V13Re2(010) surface (P-1, #2) / ML-r²SCAN / work function Φ 4.73 eV
CrGa(110) surface (I4_1md, #109) / ML-r²SCAN / work function Φ 4.50 eV